# ML estimates for known or invented materials (not first-principles results)

We ran ML-DFT-HSE06 on As₆Fe₂MnO₂₄V₃ (P1) and found that its predicted minimum direct band gap is 1.68 eV.
We ran ML-DFT-HSE06 on the potassium cerium copper telluride KCeCuTe₃ (Cmcm) and found that its predicted minimum direct band gap is 1.24 eV.
When the lead indium fluoride PbInF₇ (P2₁) is calculated with ML-DFT-HSE06, the predicted minimum direct band gap is 4.00 eV.
We ran ML-DFT-HSE06 on As₄HgSe₇ (C2/m) and found that its predicted minimum direct band gap is 0.96 eV.
When Y2ScO3N (R3m) is calculated with ML-DFT-r2SCAN, the predicted minimum direct band gap is 2.87 eV.
When the lithium hafnium fluoride Li₄HfF₈ (Cm) is calculated with ML-DFT-HSE06, the predicted minimum direct band gap is 9.29 eV.
When F₂S₂Sr₂Zn (Pc) is calculated with ML-DFT-r2SCAN, the predicted minimum direct band gap is 3.31 eV.
We ran ML-BEEF-vdW on ZnGa2TiO6 (R3) and found that its predicted minimum direct band gap is 3.10 eV.